# Estimates from a network trained on simulations for real and hypothetical materials (not simulated directly)

Calculations on interstitial P in GdPS4 (space group I41/acd) with ML-r2SCAN+rVV10 with HSE06 band edges (remark: further charges may be stable) yield a transition level above valence band (+1/0) of 1.83 eV.